Estimates, from a fitted model

Columns: ML-estimated band gap [eV]; ML-estimated formation enthalpy per atom [eV atom⁻¹]
Bi4Te3Se0.24S2.76 | 0.32 -0.25
Rb2MgGe3Se8 | 2.15 -0.80
NaBr0.97Cl0.03 | 6.96 -1.88
Sr3P4In3N | 1.10 -0.78
Ag3IO | 1.18 -0.27
RbHgB3O6 | 3.54 -2.21
TlCs5Te3CO3 (No. 2) | 1.81 -1.26
ScEr2ClO4 | 5.69 -3.74
AgZnAsSe4 | 1.53 -0.29
Er0.1Y0.9NiSb | 0.15 -0.99
Cu1.7765Ag0.3135Zn1.06Ge0.95Se4 (No. 82) | 1.34 -0.45
In0.01AsAl0.99 | 2.21 -0.58
Cr2Te0.3S2.7 | 0.85 -0.85
SrLiHf6S3N7 | 2.24 -1.87
HfMg2O4 | 5.94 -3.42
Ag7AsSe5.7S0.3 | 0.74 -0.14
CsCu3TiSe4 | 1.77 -0.85
Nd2Co2Se2O3 (I4/mmm) | 1.43 -2.16
Rb2Bi2MoS6 | 1.05 -0.77
GaRbK2Si6O15 | 6.63 -2.94
ZnAl2Rb2Sb4S11 | 2.31 -0.83
Mg0.98Zn0.02Cd2HgSe4 (No. 121) | 1.56 -0.75
Cs3CuSeS9 | 1.88 -0.65
Ga2Dy2BaTe4S3 | 1.45 -1.45
Sn2Li2BaS7 | 2.36 -1.13
Rb2AlCu2S4 | 2.68 -1.10
Sr0.3Zn0.7O | 3.64 -2.18
Sr2B6H4O13 | 6.71 -2.47
Be3Mn2Zn11Te16 | 2.34 -0.54
Ru3Cd4Al5KSe18 | 1.58 -0.76
Al0.1In0.9N | 1.30 -0.22
Cs2SiHgClF7 | 4.72 -2.80